At the ML-r²SCAN level, a-Si–Al–Mg–La–O (30.43 at.% Si, 1.71 at.% Al, 1.37 at.% Mg, 0.68 at.% La and 65.81 at.% O) (remark: a learned potential made the glass) shows a predicted gap with tail states of 4.77 eV. At the ML-HSE06 level, amorphous Sb15Ga21S64 (remark: a learned potential made the glass) shows a predicted gap without tail states of 2.33 eV. At the ML-HSE06 level, amorphous Y40La36Si24 oxide (remark: a learned potential made the glass) shows a predicted gap with tail states of 5.29 eV. At the ML-HSE06 level, a-AsSbSe (atomic ratio As:Sb:Se = 6:27:67) (remark: a learned potential made the glass) shows a predicted gap without tail states of 1.55 eV. At the ML-HSE06 level, a-Si–Sc–O–N (35.2 at.% Si, 1.5 at.% Sc, 45 at.% O and 18.4 at.% N) (remark: a learned potential made the glass) shows a predicted gap with tail states of 4.45 eV. According to ML-HSE06, a-GaAsTe (atomic ratio Ga:As:Te = 15:20:65) (remark: a learned potential made the glass) has a predicted gap without tail states of 1.33 eV. According to ML-HSE06, a-GeAsTeSe (atomic ratio Ge:As:Te:Se = 6:40:14:40) (remark: a learned potential made the glass) has a predicted gap without tail states of 1.91 eV. At the ML-HSE06 level, a-Ti–Ga–O–N (30.2 at.% Ti, 8 at.% Ga, 40.8 at.% O and 21 at.% N) (remark: a learned potential made the glass) shows a predicted gap with tail states of 2.83 eV. According to ML-r2SCAN+D3, a-SeS (atomic ratio Se:S = 86:14) (remark: a learned potential made the glass) has a predicted gap without tail states of 1.71 eV. At the ML-HSE06 level, a-GeSbTe (atomic ratio Ge:Sb:Te = 26:4:70) (remark: a learned potential made the glass) shows a predicted gap without tail states of 1.21 eV. At the ML-r²SCAN level, a-Si–Al–Mg–O (25.4 at.% Si, 7.8 at.% Al, 2.1 at.% Mg and 64.7 at.% O) (remark: a learned potential made the glass) shows a predicted gap with tail states of 4.78 eV. At the ML-r2SCAN+D3 level, a-AsS (atomic ratio As:S = 54:46) (remark: a learned potential made the glass) shows a predicted gap without tail states of 1.84 eV. At the ML-r2SCAN+D3 level, a-SbTeS (atomic ratio Sb:Te:S = 12:45:43) (remark: a learned potential made the glass) shows a predicted gap without tail states of 1.05 eV. At the ML-HSE06 level, a-SbS9 (remark: a learned potential made the glass) shows a predicted gap without tail states of 2.65 eV. According to ML-r2SCAN+D3, amorphous Ge27Sb10Se63 (remark: a learned potential made the glass) has a predicted gap without tail states of 1.67 eV. At the ML-r²SCAN level, amorphous S oxynitride with 27% N (remark: a learned potential made the glass) shows a predicted gap with tail states of 3.00 eV.